Machine-learning estimates, not calculations

## I4/mcm W5Si3(110) on Fd-3m LiZn(110)
ML-estimated r²SCAN+rVV10 results
interfacial work of separation: 2.81 J/m^2

## orthorhombic Pd3S(110) on cubic ScPtSb(100)
ML-estimated r²SCAN+rVV10 results
remark: this method failed a lab check: work of separation
interfacial work of separation: 2.6 J/m^2

## I4/mmm In(110) on I4/mcm W5Si3(100)
ML-estimated r²SCAN+rVV10 results
interfacial work of separation: 2.25 J/m^2

## cubic V3Sn(100) on hexagonal Mg(10-11)
ML-estimated r²SCAN+rVV10 results
interfacial work of separation: 2.06 J/m^2

## rhombohedral Ca2PI(10-14) on hexagonal BeO(11-20)
ML-estimated r²SCAN+rVV10 results
interfacial work of separation: 0.47 J/m^2

## C2/m CuAl(11-2) on I4/mmm SnF4(001)
ML-estimated r²SCAN+rVV10 results
remark: this method failed a lab check: work of separation
interfacial work of separation: 1.55 J/m^2

## CuPd(110)/Ga2O3(010) (β-gallia type)
ML-estimated r²SCAN+rVV10 results
remark: this method failed a lab check: a work of adhesion's change between two substrates
interfacial work of separation: 1.87 J/m^2

## orthorhombic WP2(010) on orthorhombic ZnGeN2(010)
ML-estimated r²SCAN+rVV10 results
remark: this method failed a lab check: work of separation
interfacial work of separation: 1.64 J/m^2